Rough figures, taken from calculations and perturbed at random.

In the approximate r2SCAN (VASP, relaxed, k points: 4) description of As for Si in plane 2 (site 1, with 4 Si as neighbours) at a contact of amorphous Ti0.50Si0.50 on Si, sample 14, the electron SBH shift is about 0.0 eV.
The entry for interstitial Cl at the Ge/Si(001) interface (sheet concentration of 1.69×10¹⁴ atoms/cm²) (remark: another sort of site lies lower) records the approximate HSE06 dopant segregation energy (interface minus Si bulk) as about -0.06 eV.
Evaluating the (+/0) defect level below the bottom of the conduction band for a silicon atom occupying a zirconium lattice site (Si_{Zr}) in monoclinic ZrO2 (P2_1/c) with approximate HSE06 gives about 4.26 eV.
For Cl as an interstitial at the interface of In0.5Al0.5As on InP(001) (1.43×10¹⁴ per cm²) (remark: a nearly equal site gives another shift), the approximate HSE06 change in the band offsets of In0.5Al0.5As relative to InP is about -0.1 eV.
The approximate r2SCAN prediction for the lowest energy found relative to the nearest-neighbour configuration for defects 3.64 Å apart in charge state -2 of the calcium-nitrogen pair (Ca_{Ga}–N_{O}) in monoclinic Ga2O3 is about -0.6 eV.
If you need the segregation energy from bulk Si0.75Ge0.25 for N substituting for Ge or Si at the Si/Si0.75Ge0.25(001) interface (sheet concentration of 1.66×10¹⁴ atoms/cm²) (remark: another sort of site lies lower; the alloy is an ordered stand-in; a nearly equal site gives another shift), approximate HSE06 gives -0.04 eV.
We consider the fluorine-nitrogen pair (F_{C}–N_{C}) in 4H-SiC (P6_3mc), for which the approximate HSE06 pairing energy for neutral defects (positive = bound) is about 0.90 eV.
Question: For the iron-vacancy pair (Fe_{Ti}–V_{O}) in antiferrodistortive TiSrO3 (remark: sensitive to the host's soft mode; the perfect host can distort, which the reference lacks), what is the (4+/3+) defect level above the top of the valence band in approximate HSE06? Answer: about 0.1 eV.
Modelling Zn substituting for Ge or Si at the Si0.5Ge0.5/Si(111) heterointerface (sheet concentration of 0.65×10¹⁴ atoms/cm²) (remark: the alloy is an ordered stand-in) with approximate r2SCAN, one finds that the segregation energy from bulk Si0.5Ge0.5 is 0.1 eV.
Note on B in place of Ge or Si at the interface of Si0.5Ge0.5 on Si(110) (1.19×10¹⁴ per cm²) (remark: the alloy is an ordered stand-in): segregation energy from bulk Si0.5Ge0.5 with approximate HSE06 is 0.08 eV.
For Cl on Te's site next to a vacancy of Cd in zinc-blende CdTe (F-43m), the metastable (+/0) defect level above the top of the valence band expected from approximate HSE06 is about 0.2 eV.
The value we adopt for the approximate HSE06 pairing energy for P_{C} (q = +1) + N_{i} (q = +1) -> (P_{C}–N_{i}) (q = +2) (positive = bound) of the phosphorus-nitrogen pair (P_{C}–N_{i}) in 4H-SiC (P6_3mc) (remark: N_i can rearrange into a lower defect) is -0.8 eV.
The short answer is that the approximate r2SCAN dopant segregation energy (interface minus Ge bulk) for Cl as an interstitial at the interface of Si0.5Ge0.5 on Ge(001) (0.78×10¹⁴ per cm²) (remark: the alloy is an ordered stand-in) is about -0.17 eV.
For the interfacial work of separation for bilayer NbTe2 (remark: this method failed a lab check: work of separation), the approximate r2SCAN+rVV10 value is 0.10 J/m2.
If you need the barrier to long-range migration in three dimensions for Ge_{i} diffusion in yttrium aluminum oxide Y3Al5O12 (Ia-3d, garnet, q=+4) (remark: r2SCAN's barrier changed by -0.59 eV from the smaller supercell to the larger, so it may not be converged in the cell's size; In r2SCAN a form with the displaced host atom further from the guest, or the host further rearranged, lies up to 0.6 eV below the lowest compact form), approximate HSE06 gives 1.84 eV.
We consider B migration by the interstitial mechanism in YF3 (Pnma, orthorhombic, charge +3), for which the approximate HSE06 energy barrier for migration along [0 1 0] is about 1.41 eV.
The predicted electron SBH shift for In for Si in plane 2 (site 1, with 4 Si as neighbours) at a contact of amorphous Ti0.33Si0.67 on Si, sample 3, using approximate r2SCAN (VASP, relaxed), is about 0.09 eV.
